Neural-network predictions for known or invented materials:

an ML model of a dielectric-dependent hybrid + SOC gives the interface of AgNbO3 with YSc0.25In0.75O3, (001) orientation, at the in-plane lattice constant of SrTiO3 (remark: this method failed a lab check) a band offset VBM(AgNbO3) − VBM(YSc0.25In0.75O3) of 0.86 eV.
an ML model of a dielectric-dependent hybrid + SOC gives the interface of β-AlGaO3 with β-Al0.75In0.25GaO3, (−201) orientation, at the in-plane lattice constant of β-Al1.5Ga0.5O3 (remark: this method failed a lab check) a band offset VBM(β-AlGaO3) − VBM(β-Al0.75In0.25GaO3) of -0.34 eV.
an ML model of a dielectric-dependent hybrid + SOC gives the interface of SrZr0.25Sn0.75O3 with La0.5Y0.5InO3, (001) orientation, at the in-plane lattice constant of LaScO3 (remark: this method failed a lab check) a band offset VBM(SrZr0.25Sn0.75O3) − VBM(La0.5Y0.5InO3) of -0.75 eV.
an ML model of a dielectric-dependent hybrid + SOC predicts that the interface of β-(Al0.25Ga0.75)2O3 with β-Al1.25In0.25Ga0.5O3, (010) orientation, at the in-plane lattice constant of β-Al1.25Ga0.75O3 (remark: this method failed a lab check) has a band offset VBM(β-Al0.5Ga1.5O3) − VBM(β-Al1.25In0.25Ga0.5O3) of 0.20 eV.
an ML model of a dielectric-dependent hybrid + SOC gives the interface of Ba0.5Pb0.5HfO3 with SrZr0.75Hf0.25O3, (001) orientation, at the in-plane lattice constant of SrTiO3 (remark: this method failed a lab check) a band offset VBM(Ba0.5Pb0.5HfO3) − VBM(SrZr0.75Hf0.25O3) of 1.02 eV.
an ML model of a dielectric-dependent hybrid + SOC gives the interface of KNbO3 with SrZr0.25Ge0.75O3, (001) orientation, at the in-plane lattice constant of PbHfO3 (remark: this method failed a lab check) a band offset VBM(KNbO3) − VBM(SrZr0.25Ge0.75O3) of 0.16 eV.
an ML model of a dielectric-dependent hybrid + SOC gives the interface of Sr0.5Pb0.5SnO3 with Ca0.5Pb0.5SnO3, (001) orientation, at the in-plane lattice constant of Sr0.5Ca0.5HfO3 (remark: this method failed a lab check) a band offset VBM(Sr0.5Pb0.5SnO3) − VBM(Ca0.5Pb0.5SnO3) of -0.18 eV.
an ML model of a dielectric-dependent hybrid + SOC gives NaTa0.5Nb0.5O3/LaGaO3 on LaAl0.5Y0.5O3(001) (remark: this method failed a lab check) a band offset VBM(NaTa0.5Nb0.5O3) − VBM(LaGaO3) of 0.08 eV.